formula  symmetry  method  remark  result
LaNi5In  P63/mmc  ML-r2SCAN  -  estimated band gap Eg 0.00 eV
glassy WO3-In2O3 (molar ratio 71.8:28.2)  -  ML-r2SCAN  a learned potential made the glass  static relative permittivity εr 12.1